Machine-learning estimates, not calculations

## TaAs(001)/V₃Sn(110) junction
estimated r2SCAN+rVV10 results
work of separation: 5.39 J/m²

## Pm-3m LaCd(111) on Pm-3m LaPb3(110)
estimated r2SCAN+rVV10 results
work of separation: 2 J/m²

## Ho(0001)/NbC(100) junction
estimated r2SCAN+rVV10 results
work of separation: 2.97 J/m²

## F-43m BP(111)B on R-3m Ca2Pt3O8(0001)
estimated r2SCAN+rVV10 results
work of separation: 2.47 J/m²

## Os(0001)/Ta-terminated TaN(0001) (ε-TaN structure) stack
estimated r2SCAN+rVV10 results
remark: this method has passed no lab check, and failed one on pairs that react
work of separation: 6.62 J/m²

## TiRe(100)/PrMg(110) junction
estimated r2SCAN+rVV10 results
work of separation: 3.5 J/m²

## cubic C(111)/NaScO₂(101̄4) junction
estimated r2SCAN+rVV10 results
work of separation: 0.81 J/m²

## Mo₃Si(100)/CaZn₂P₂(0001) junction
estimated r2SCAN+rVV10 results
remark: this method failed a lab check: work of separation
work of separation: 2.55 J/m²

## C2/m TaSb2(20-1) on Cmcm CaAg(111)
estimated r2SCAN+rVV10 results
work of separation: 1.64 J/m²

## W₅Si₃(101)/GaSb(110) junction
estimated r2SCAN+rVV10 results
remark: this method failed a lab check: work of separation
work of separation: 2.06 J/m²

## HfSi(110)/SrRuO₃(010) junction
estimated r2SCAN+rVV10 results
work of separation: 3.45 J/m²

## Ti₈C₅(0001)/CaAl₄O₇(110) junction
estimated r2SCAN+rVV10 results
remark: this method failed a lab check: work of separation
work of separation: 2.45 J/m²